Properties predicted by machine learning for materials that may not exist.

| Formula | Functional | Dens. [g/cm³] |
|---|---|---|
| amorphous Si65Ta20Ti15 oxynitride with 39% N | an ML model of a learned potential | 3.98 |
| amorphous Sc$_2$O$_3$-Y$_2$O$_3$-SiO$_2$-La$_2$O$_3$ (molar ratio 31.5:20.5:42.5:5.5) | an ML model of a learned potential | 4.10 |
| amorphous La$_{0.63}$Si$_{0.31}$Al$_{0.06}$O$_{1.18}$N$_{0.31}$ | an ML model of a learned potential | 5.25 |
| amorphous Si83Sr14Ti3 oxide | an ML model of a learned potential | 2.52 |
| amorphous S$_{68}$Si$_{18}$As$_{14}$ | an ML model of a learned potential | 2.07 |
| amorphous As4Ge6Si2Te88 | an ML model of a learned potential | 5.59 |
| amorphous Al93Y7 oxide | an ML model of a learned potential | 3.15 |
| amorphous Te$_{75}$Sb$_{15}$As$_{10}$ | an ML model of a learned potential | 5.92 |